crystal; symmetry; method; result
Ti12Pd8Au5; I4/mmm; ML-r²SCAN; estimated band gap 0.00 eV
1L-HfSe2 supported on VS2; -; ML-r2SCAN+rVV10; work of separation without relaxation 0.27 J/m2